ML-r2SCAN gives La4BiS2 [Cmcm] a permittivity at 633 nm (ε1) of -0.1. ML-r2SCAN predicts that Mg23In15Ga4Ni28 [P-1] has a permittivity at 633 nm (ε1) of -4.2.